According to ML-r²SCAN0, Mg2Ge3O8 (P21/c) has a static dielectric constant of 8.
At the ML-DFT-HSE06 level, Nd(SO3)F (P21/m, No. 11) shows a static dielectric constant of 8.
At the ML-r²SCANh level, Zr8GeW2O24 (P2, No. 3) shows a static dielectric constant of 26.
According to ML-r²SCAN+U and HSE06, AlGaCoNi2Bi4O12 (P-1, No. 2) has a static dielectric constant of 31.
According to ML-r²SCAN+U and HSE06, ScMoF6 (Fm-3m, No. 225) has a static dielectric constant of 5.3.
At the ML-DFT-r2SCAN level, BaGaSnH (P3m1, No. 156) shows a static dielectric constant of 21.
At the ML-HSE06+D3 level, CdV2S4 (I4122, No. 98) shows a static dielectric constant of 13.
According to ML-DFT-r2SCAN, Sr12Er2Cu3O18 (P-6) has a static dielectric constant of 15.
According to ML-r²SCAN and r²SCAN+rVV10, Ba2Sr3Ca3Mg3Si6O23 (I-4, No. 82) has a static dielectric constant of 12.
According to ML-r²SCAN and r²SCAN+rVV10, Ca2SnAs2S6 (Amm2, No. 38) has a static dielectric constant of 21.
At the ML-DFT-HSE06 level, Ba3CaPu2Sn2S3O9 (C2/m) shows a static dielectric constant of 19.
According to ML-r²SCANh, Zn5SSe4 (I-4) has a static dielectric constant of 9.